Wherever a method is named below, the value is a machine-learned estimate of what it would give, not a calculation or measurement. Some random noise has been added.

For an O–Fe defect pair (O(Si)–Fe(i)) in zinc-blende SiGe (F-43m, #216, ordered alloy structure), ML-predicted HSE06 gives the binding energy (positive if they attract) (between neutral defects) as 1.6 eV.
ML-predicted HSE06 binding energy E_b for neutral defects (> 0 is attractive) for the Pt_i–Cu_i pair in zircon (ZrSiO4): 1.25 eV.
As for the Al–Cr complex (Al_Hf–Crᵢ) in ZrHfO₄ (Pc, an ordered alloy), the pairing energy for neutral pair from neutral constituents (positive = bound) with ML-predicted HSE06 comes out at 6.0 eV.
For a system consisting of Zn_i–Ni_i in molybdenite (MoS2) (P63/mmc), the ML-predicted HSE06 binding energy Eb for neutral pair from neutral constituents (positive = bound) is 0.6 eV.
